Machine-learning estimates for possibly hypothetical materials.

When Sc5In11Pd4Rh2 in Pmm2 is calculated with ML-r²SCAN, the resistivity at 300 K is 47 μΩ cm.
We ran ML-r²SCAN on Bi1 Cu5 Pd6 in Cmmm and found that its resistivity at 300 K is 6.1 μΩ cm.
When La2 Ni9 Y1 in R-3m is calculated with ML-r²SCAN, the resistivity at 300 K is 47 μΩ cm.
When As1 Cr1 Pd1 in P-62m is calculated with ML-PBEsol, the resistivity at 300 K is 80 μΩ cm.
We ran ML-PBEsol with spin–orbit coupling on SnSb in P63/mmc and found that its resistivity at 300 K is 18.8 μΩ cm.
We ran ML-r²SCAN on Ge5 In7 N7 in P6_3/mmc and found that its resistivity at 300 K is 50 μΩ cm.
When FeAl2Ge in I4mm is calculated with ML-PBEsol, the resistivity at 300 K is 58 μΩ cm.
When LaPd2Ge3 in P6/mmm is calculated with ML-r²SCAN, the resistivity at 300 K is 31.7 μΩ cm.
When Ta5VSbPdRu in P-62m is calculated with ML-PBEsol with spin–orbit coupling, the resistivity at 300 K is 98 μΩ cm.
When Co3 Ga2 V2 in R-3m is calculated with ML-r²SCAN, the resistivity at 300 K is 62 μΩ cm.
We ran ML-PBEsol with spin–orbit coupling on Ti1 W3 in P4/mmm and found that its resistivity at 300 K is 9.7 μΩ cm.
When Tl2 W1 in I4_1/amd is calculated with ML-r²SCAN, the resistivity at 300 K is 58 μΩ cm.